In place of calculations or measurements, all entries below give a machine-learned model's estimate of what the named method would yield. Some random noise has been added.

Density functional theory with ML-HSE06 puts the pair dissociation energy (energy needed to split the neutral pair into isolated neutral defects) for the nearest-neighbour pair of a substitutional Co atom and Mg on a host lattice site in Ge (Fd-3m) at about 0.9 eV.
The ML-HSE06 binding energy (neutral pair relative to its separate neutral parts, positive if bound) for the S_Si substitutional defect and an interstitial Sc atom side by side in SiGe (F-43m) is 1.8 eV.
Modelling a single Li interstitial added to a vacancy with one Te on neighbouring lattice sites in silicon with ML-HSE06, one finds that the interstitial trapping energy (energy before capture minus energy after, neutral charge states throughout) is about 1.36 eV.
For the pairwise binding energy for germanium containing substitutional Nb on the Ge site and interstitial W as nearest neighbours (remark: all defects neutral), the ML-HSE06 value is about 1.7 eV.
